According to ML-r2SCAN+U, LaCo$_3$B$_4$O$_{12}$ (R32, no. 155) (at T = 300 K) has an isotope-pure lattice thermal conductivity (LTC) of 10.3 W/(m K).
At the ML-r2SCAN with hybrid band edges level, an a-Ta$_{0.8}$La$_{0.2}$O$_{2.3}$/1L-WSe$_2$ stack (remark: a learned potential made the glass; this method failed a lab check) shows a conduction band offset (insulator relative to the semiconductor) of 0.73 eV.
According to ML-r2SCAN meta-GGA, InCo$_4$Ga$_5$ (P4/mmm, no. 123) has a K$_0$ of 125 GPa.
According to ML-r2SCAN meta-GGA, CaLaPt2 (Amm2) has a shear modulus G of 27.7 GPa.
At the ML-HSE06 hybrid DFT level, Y$_4$SiBiSe$_2$ (P2/m, no. 10) shows an estimated E$_{gap}$ of 0.00 eV.
At the ML-RPBE level, the (001) InCu$_5$Ca surface (Pnma, no. 62) shows a DFT-RPBE adsorption energy E$_{ads}$ of O of -0.61 eV.
At the ML-r2SCAN, quasi-harmonic to first order level, Zn$_2$BeGeP$_2$Se$_2$ (P$\bar{4}$m2, no. 115) shows a r²SCAN orientation-averaged coefficient of linear thermal expansion at 300 K of 6.8 ×10⁻⁶ K⁻¹.
According to ML-r2SCAN+rVV10, bilayer Ta2AgF12 (remark: this method failed a lab check) has a work of adhesion (W$_{ad}$) of 0.259 J/m^2.